TbZr2F8 (Immm) was studied in ML-r2SCAN+U, where its plasma energy ħω_p equals 1.5 eV.
Y3In3C4F2(331) surface (Fm-3m, no. 225) was studied in ML-r2SCAN meta-GGA, where its workfunction equals 3.3 eV.
AlSiON glass (20.9 at.% Al, 18.5 at.% Si, 44.8 at.% O and 15.7 at.% N) was studied in ML-r2SCAN meta-GGA (remark: a learned potential made the glass), where its estimated Eg including tail states equals 3.5 eV.
KBr(100) (Fm-3m)/KCl(100) (Fm-3m) was studied in ML-r2SCAN+rVV10 with HSE06 band edges, where its valence band offset (film relative to the substrate) equals 0.8 eV.
SiBZrCaON glass (21.9 at.% Si, 10.7 at.% B, 7.3 at.% Zr, 3 at.% Ca, 16 at.% O and 41.1 at.% N) was studied in ML-r2SCAN meta-GGA (remark: a learned potential made the glass), where its static k value equals 11.
Within ML-r2SCAN with HSE06's shift, SiAlBZrON glass (23.3 at.% Si, 7.9 at.% Al, 7.9 at.% B, 2.5 at.% Zr, 24.5 at.% O and 33.9 at.% N) (remark: a learned potential made the glass; this method failed a lab check) is found to have an estimated Tauc bandgap Eg of 4.0 eV.
Ca6Bi2S9 (P-31m, no. 162) was studied in ML-HSE06 hybrid DFT, where its estimated band gap equals 2.4 eV.
BeTiN2(101) surface (Pmmn, no. 59) (from the bulk band edges) was studied in ML-HSE06 hybrid DFT, where its ionisation energy equals 5.7 eV.
Within ML-r2SCAN+rVV10, NH4Be(NH3)F3·NH3 (P2_12_12_1, no. 19) is found to have a mh of 13 mₑ.
Within ML-GGA-PBEsol, Ca2GaAs4PtRh10(10-10) surface (P321, no. 150) is found to have a workfunction of 4.2 eV.
Within ML-r2SCAN+rVV10, Se-Te-Sn glass (43 at.% Te and 6 at.% Sn, balance Se) (remark: a learned potential made the glass) is found to have an elastic modulus of 17 GPa.
Within ML-r2SCAN meta-GGA, Sb and Ti on each other's sites in Ti5Sb3Se (P6_3/mcm, no. 193) (charge: 0) is found to have a close anti-site pair energy of 3.4 eV.
Within ML-r2SCAN+rVV10, Ba8RuAg2 (C2/m, no. 12) is found to have a B0 of 11 GPa.
Within an ML model of a learned potential, MgYSiTiON glass (20.8 at.% Mg, 12.7 at.% Y, 9.5 at.% Si, 2.3 at.% Ti, 37.8 at.% O and 17 at.% N) is found to have a ρ of 3.8 g cm⁻³.
LiPaUO6 (C2/c, no. 15) was studied in ML-r2SCAN meta-GGA, where its B0 equals 108 GPa.
the junction between Mg0.25Zn0.75O and GaN, strained to GaN (0001) was studied in ML-HSE06 + spin-orbit coupling (remark: this method failed a lab check), where its valence band offset (first layer relative to the second layer) equals -0.1 eV.
Within ML-r2SCAN meta-GGA, the (111) surface of Hg3P2 (Ia-3) is found to have a surface energy per unit area of 0.3 J/m2.
Nd2MgPtO6(011) surface (P2_1/c, no. 14) was studied in ML-r2SCAN meta-GGA (remark: 4f levels left out), where its ionisation energy equals 4.0 eV.
Within ML-r2SCAN+rVV10, Ca3MgSiSe6 (P4mm) is found to have an average electron effective mass of 0.4 mₑ.
Ce2Ni3B4Rh2 (C2/m, no. 12) was studied in ML-r2SCAN meta-GGA, where its B0 equals 174 GPa.
Within ML-r2SCAN+rVV10 with HSE06 band edges, R-3m LaSb5O12(10-14) on R-3m KPrS2(10-14) (remark: 4f levels left out) is found to have a valence band offset (film relative to the substrate) of -1.7 eV.
U(PO4)(OH) (Cmce, no. 64) was studied in ML-HSE06 hybrid DFT, where its estimated band gap equals 3.6 eV.
Within ML-r2SCAN+rVV10 with HSE06 band edges, the Ni(111)–PtTe2 monolayer interface (remark: this method failed a lab check) is found to have a Schottky barrier Φn of 1.0 eV.
lithium zirconium oxide glass (Zr/(Li+Zr) = 0.43) was studied in ML-r2SCAN+rVV10 (remark: a learned potential made the glass), where its ρ equals 4.2 g cm⁻³.